Estimated by a model fitted to DFT

Al2O3 (space group R-3c), interstitial molybdenum diffusion, corundum, charge +6 by ML-HSE06 -> diffusion barrier 4.73 eV
wurtzite ZnO, zinc atom at an interstitial site beside an extra, interstitial zinc atom by surrogate HSE06 (remark: shallow levels aren't counted) -> energy of the +4/+2 transition above the valence band top 1.99 eV
cuprite Cu2O, Sc_Cu-Ti_Cu pair by estimated HSE06 -> binding energy (Fermi level at the valence band's top) -1.39 eV
silicon, Cr_i-Si_i pair by surrogate HSE06 -> complex binding energy, Cr_i(+1) + Si_i(-1) → Cr_i–Si_i(0) 2.24 eV
α-quartz SiO2 (space group P3221), Lu_Si-C_i complex by estimated HSE06 -> complex binding energy with E_F at mid-gap 1.58 eV
rutile SnO2, Ca_Sn-Be_i complex by ML-predicted HSE06 -> fixed-charge binding energy (q = +2) 0.93 eV
InGaAs2 (space group P-4m2), Ru_int carrying total charge +1, ordered zinc-blende by estimated HSE06 -> kinetic barrier to long-range diffusion 0.59 eV
TiO2 (space group P42/mnm), migration of interstitial tantalum, rutile, charge +3 by ML-estimated r2SCAN -> migration barrier 1.74 eV
SiC, Bi_C–V_C pair carrying total charge +1, 4H by ML-estimated r2SCAN -> energy barrier for diffusion (excluding formation) 6.15 eV
rhombohedral LaAlO3, Ca_La-Li_i complex by ML-HSE06 (remark: shallow levels aren't counted) -> ε(+1/0) measured down from the conduction band edge 5.18 eV
wurtzite GaN, nearest-neighbour pair of an extra Cu atom between lattice sites and an interstitial Fe atom by estimated HSE06 -> pair binding energy (Cu_i(+1) + Fe_i(0) → Cu_i–Fe_i(+1)) 0.53 eV
HfZrO4 (space group Pc), first-neighbour pair formed by a single Ag atom replacing Zr and Fe occupying one Hf site, an ordered alloy by surrogate HSE06 -> stabilization energy of the pair in Ag_Zr(0) + Fe_Hf(0) → Ag_Zr–Fe_Hf(0) 0.61 eV
wurtzite BeO, scandium atom occupying a beryllium site next to a Zr_Be substitution by estimated HSE06 -> neutral complex dissociation energy 1.88 eV
Ge-I, Na substituting for Ge and substitutional S on the Ge site on neighbouring sites by ML-HSE06 (remark: shallow levels aren't counted) -> +1/0 ionization level above the VBM 0.11 eV
β-Ga2O3, Zn substituting for Ga beside Mo substituting for Ga by surrogate HSE06 (remark: shallow levels aren't counted) -> E(+1/0) − E_VBM 2.48 eV
Nb, Lu substituting Nb and migrating via a Nb vacancy, bcc by estimated r2SCAN -> migration energy 1.12 eV
SiGe, ordered as zinc blende (the real alloy is random), Sc on Ge's site next to a vacancy of Ge by estimated HSE06 -> binding energy associated with Sc_Ge(-1) + v_Ge(0) + h⁺ → Sc_Ge–v_Ge(0) 0.86 eV
wurtzite AlN (space group P63mc), Fe_Al-Sc_Al pair by ML-HSE06 -> neutral complex dissociation energy 0.05 eV
β-Si3N4 (space group P63/m), complex of Ga on the Si site and Mg substituting for Si by surrogate HSE06 -> binding energy of the -1 complex 0.39 eV
monoclinic HfO2 (space group P21/c), Ba_Hf-C_i complex by ML-predicted HSE06 -> energy gain upon Ba_Hf(-2) + C_i(+2) → Ba_Hf–C_i(0) 1.95 eV
AlAs (space group F-43m), substitutional Nb on the Al sublattice diffusing with a Al vacancy [-2], zinc-blende by estimated HSE06 -> migration barrier 2.05 eV
InGaZnO4 (space group P2/m), strontium atom occupying a zinc site beside indium in place of one zinc atom, an ordered alloy by estimated HSE06 -> binding energy of the pair in charge state +1 0.03 eV
zircon, ZrSiO4, Zn on Zr's site next to interstitial F by ML-HSE06 -> binding energy for E_F pinned at the valence band's top 0.71 eV
m-ZrO2, nearest-neighbor pair of W substituting for Zr and La substituting for Zr by ML-estimated HSE06 -> binding energy for La_Zr(-1) + W_Zr(+1) → La_Zr–W_Zr(0) 0.42 eV